ML-r2SCAN+rVV10 gives ordered Cs0.25K0.75TlI2 (C2, no. 5) a hole effective mass of 1.59 m_e.
ML-r2SCAN+rVV10 gives Pa2Ca5P2Se7 (P-1, no. 2) (at 300 K) an isotopically pure lattice thermal conductivity of 3.3 W/m-K.
ML-r²SCAN predicts that SnMg14Ca (Amm2, no. 38) has a plasma frequency of 4.59 eV.
ML-HSE predicts that a Ru7BiErBa28O38(20-1) slab (P-1, no. 2) (from the bulk band edges) (remark: 4f levels left out) has an ionisation energy of 2.38 eV.